Surrogate-model predictions

Within estimated HSE06, the Ni_i defect directly beside a single Cr interstitial in monoclinic HfO2 is found to have a binding energy of the neutral pair of 0.58 eV.

The 1NN complex of substitutional K on the C site with the Ti_Si substitutional defect in 4H-SiC in P63mc was studied in ML-HSE06 (remark: shallow levels aren't counted), where its thermodynamic +3/+2 level above the valence band equals 0.57 eV.

Within ML-HSE06, a nearest-neighbor pair of Mn on the Cd site and Hf replacing a Cd atom in zinc-blende CdTe is found to have a pair binding energy at total charge +2 of 0.17 eV.

A S_O substitution paired with a Sn_Mg substitution in rock-salt MgO was studied in estimated HSE06, where its pair binding energy for a Fermi level at the conduction band's bottom equals 0.59 eV.

Within ML-estimated HSE06, La on Al's site next to W on Al's site in θ-Al2O3 in C2/m is found to have a complex binding energy, La_Al(0) + W_Al(+1) → La_Al–W_Al(+1) of 0.17 eV.

Within ML-estimated HSE06, the first-neighbour pair formed by C at a site normally held by O and Be on the Si sublattice in sinoite (Si2N2O) is found to have a neutral complex dissociation energy of 2.87 eV.

Vacancy-mediated sulfur diffusion in BeO in P63mc (wurtzite, on O's site, paired with a vacancy of O, charge -2) was studied in surrogate r2SCAN, where its migration barrier equals 5.6 eV.

Within estimated HSE06, the nearest-neighbour pair of interstitial C and interstitial Li in α-quartz SiO2 is found to have a binding energy (positive if they attract) (C_i(-2) + Li_i(+1) → C_i–Li_i(-1)) of 3.64 eV.